Learned estimates of DFT results for possibly hypothetical materials.

We ran ML-r2SCAN meta-GGA on amorphous SiO2/HfO2 with an oxide layer of Nb, at 10.9×10¹⁴ cations/cm² (remark: a learned potential made the glass; this method failed a lab check; the HfO2 is largely crystalline) and found that its threshold shift is -0.238 V. When an amorphous SiO2/HfO2 gate stack with 10.9×10¹⁴ cations/cm² in its CeO_x dipole layer is calculated with ML-r2SCAN meta-GGA (remark: a learned potential made the glass; this method failed a lab check; the HfO2 is largely crystalline), the threshold shift is -0.486 V. When a-SiO2/a-HfO2 (oxide layer: 75% Ag + 25% Li) is calculated with ML-r2SCAN meta-GGA (remark: a learned potential made the glass; this method failed a lab check; the HfO2 is largely crystalline), the threshold shift is -0.979 V. We ran ML-r2SCAN meta-GGA on a-SiO2/a-HfO2 (oxide layer: 75% Cs + 25% Pr) (remark: a learned potential made the glass; this method failed a lab check; the HfO2 is largely crystalline) and found that its threshold shift is -1.847 V. We ran ML-r2SCAN meta-GGA on a-SiO2/a-HfO2 (oxide layer: 50% Rb + 50% Ge) (remark: a learned potential made the glass; this method failed a lab check; the HfO2 is largely crystalline) and found that its threshold shift is -1.126 V. We ran ML-r2SCAN meta-GGA on a-SiO2/a-HfO2 (oxide layer: 75% Lu + 25% Sr) (remark: a learned potential made the glass; this method failed a lab check; the HfO2 is largely crystalline) and found that its threshold shift is -0.497 V. We ran ML-r2SCAN meta-GGA on a-SiO2/a-HfO2 (oxide layer: 50% Gd + 50% Sr) (remark: a learned potential made the glass; this method failed a lab check; the HfO2 is largely crystalline) and found that its threshold shift is -0.859 V. When a-SiO2/a-HfO2 (oxide layer: 50% Ge + 50% Sn) is calculated with ML-r2SCAN meta-GGA (remark: a learned potential made the glass; this method failed a lab check; the HfO2 is largely crystalline), the threshold shift is -0.062 V. When amorphous SiO2/HfO2 with an oxide layer of 75% Sn and 25% Li is calculated with ML-r2SCAN meta-GGA (remark: a learned potential made the glass; this method failed a lab check; the HfO2 is largely crystalline), the threshold shift is -0.269 V. When a-SiO2/a-HfO2 (oxide layer: 75% Ti + 25% W) is calculated with ML-r2SCAN meta-GGA (remark: a learned potential made the glass; this method failed a lab check; the HfO2 is largely crystalline), the threshold shift is -0.150 V. When SiO2/HfO2 (amorphous, oxide dipole layer with P/Sc = 50/50, P + Sc dose: 10.9×10¹⁴ atoms/cm²) is calculated with ML-r2SCAN meta-GGA (remark: a learned potential made the glass; this method failed a lab check; the HfO2 is largely crystalline), the threshold shift is -0.279 V. We ran ML-r2SCAN meta-GGA on a-SiO2/a-HfO2 (oxide layer: 50% Ac + 50% V) (remark: a learned potential made the glass; this method failed a lab check; the HfO2 is largely crystalline) and found that its threshold shift is -0.407 V. We ran ML-r2SCAN meta-GGA on an amorphous SiO2/HfO2 gate stack with 3.6×10¹⁴ cations/cm² in its RaO_x dipole layer (remark: a learned potential made the glass; this method failed a lab check; the HfO2 is largely crystalline) and found that its threshold shift is -1.120 V. We ran ML-r2SCAN meta-GGA on a-SiO2/a-HfO2 (oxide layer: 75% Te + 25% Ce) (remark: a learned potential made the glass; this method failed a lab check; the HfO2 is largely crystalline) and found that its threshold shift is -0.744 V. When amorphous SiO2/HfO2 with an oxide layer of 75% Gd and 25% Be is calculated with ML-r2SCAN meta-GGA (remark: a learned potential made the glass; this method failed a lab check; the HfO2 is largely crystalline), the threshold shift is -0.352 V. When amorphous SiO2/HfO2 with an oxide layer of 75% W and 25% Mg is calculated with ML-r2SCAN meta-GGA (remark: a learned potential made the glass; this method failed a lab check; the HfO2 is largely crystalline), the threshold shift is -0.194 V.